Neural-network predictions (not simulated directly)

Q: What does ML-r²SCAN give for SrIr2Au2 (Pmmn)?
A: The 13 component of the elastic stiffness tensor in Voigt notation is 99 GPa.

Task: estimate the ML-r²SCAN result for CaPdIn4 (Cmcm, #63).
Answer: 13 component of the elastic stiffness tensor in Voigt notation 52 GPa

Q: What does ML-r²SCAN give for RuTaCuAu (P4mm)?
A: The 13 component of the elastic stiffness tensor in Voigt notation is 175 GPa.

Q: What does ML-r2SCAN+rVV10 give for AgC3Te2H6Se (P-1, #2)?
A: The 13 component of the elastic stiffness tensor in Voigt notation is 10 GPa.

Q: What does ML-r²SCAN give for VTi2C2 (R-3m)?
A: The 13 component of the elastic stiffness tensor in Voigt notation is 87 GPa.

Q: What does ML-r2SCAN+rVV10 give for Sn3Bi6PtO13 (R3m, #160)?
A: The 13 component of the elastic stiffness tensor in Voigt notation is 37 GPa.

Q: What does ML-r²SCAN give for CaPd3Ga2 (P6/mmm, #191)?
A: The 13 component of the elastic stiffness tensor in Voigt notation is 83 GPa.

Q: What does ML-r²SCAN give for CsAg2(OH)3 (P2_1/m, #11)?
A: The 13 component of the elastic stiffness tensor in Voigt notation is 21 GPa.

Q: What does ML-r²SCAN give for indium(III) hydride (InH3) (R-3c, #167)?
A: The 13 component of the elastic stiffness tensor in Voigt notation is 15 GPa.

Task: estimate the ML-r2SCAN+rVV10 result for C5H16SnGa2O9As2 (P-1, #2).
Answer: 13 component of the elastic stiffness tensor in Voigt notation 14 GPa

Q: What does ML-r2SCAN+rVV10 give for TlZnOF3 (Pmn21)?
A: The 13 component of the elastic stiffness tensor in Voigt notation is 82 GPa.

Task: estimate the ML-r²SCAN result for AgAlGeS4 (I-4, #82).
Answer: 13 component of the elastic stiffness tensor in Voigt notation 35 GPa

Task: estimate the ML-r2SCAN+U and HSE06 result for GaTcVO6 (Pc).
Answer: 13 component of the elastic stiffness tensor in Voigt notation 167 GPa

Task: estimate the ML-r²SCAN result for K2Pu2Fe8O17 (C2/m, #12).
Answer: 13 component of the elastic stiffness tensor in Voigt notation 82 GPa

Task: estimate the ML-r²SCAN result for ScZrCo2Sn2 (R3m, #160).
Answer: 13 component of the elastic stiffness tensor in Voigt notation 68 GPa

Task: estimate the ML-r2SCAN+U result for UNb3O10 (P-1, #2).
Answer: 13 component of the elastic stiffness tensor in Voigt notation 92 GPa